Learned estimates of DFT results for materials that may not exist (not simulated directly):

Within ML-HSE06, the (101) surface of Ag2CdSiTe4 (space group I-42m) (from the bulk band edges) is found to have an ionization potential (IP) of 5.43 eV. Within ML-r2SCAN+rVV10, K3Na4InPo2P3Au3 (space group P3m1, trigonal) is found to have a shear elastic modulus of 15.8 GPa. rhenium in copper at 850 K was studied in ML-r2SCAN, where its Gibbs free energy of grain boundary segregation equals -0.26 eV. the Zn(0001)/BiOI monolayer contact was studied in ML-r2SCAN+rVV10, where its ideal work of separation (unrelaxed) equals 0.32 J/m2. the ZnSe0.75Te0.25–InP heterointerface (substrate: GaAs(001)) was studied in ML-HSE06 + spin-orbit coupling (remark: this method failed a lab check), where its conduction band offset of InP with respect to ZnSe0.75Te0.25 equals -0.38 eV. the Sb(0001)/WSi2N4 monolayer contact was studied in ML-r2SCAN+rVV10 with HSE06 band edges (remark: this method failed a lab check), where its electron barrier height equals 1.22 eV. Ca2Mg4NiSe7 (space group R-3, rhombohedral) was studied in ML-r2SCAN+rVV10 (remark: without LO-TO splitting), where its top zone-centre optical mode equals 294 cm-1. Within an ML model of a dielectric-dependent hybrid + spin-orbit coupling, the Ba0.5Ca0.5SnO3–BaGeO3 heterointerface (substrate: Sr0.5Pb0.5Zr0.25Sn0.75O3(001)) (remark: this method failed a lab check) is found to have a conduction band offset of BaGeO3 with respect to Ba0.5Ca0.5SnO3 of -1.58 eV.